Machine-learning estimates, not calculations

According to ML-estimated r²SCAN+rVV10, R-3c LaCuO3(10-14) on Fm-3m KF(100) (remark: this method failed a lab check: work of separation) has a work of separation of 0.3 J/m².
According to ML-estimated r²SCAN+rVV10, MoTe$_2$(001) (P2$_1$/m)/Mn$_2$Au(110) (I4/mmm) has a work of separation of 0.99 J/m².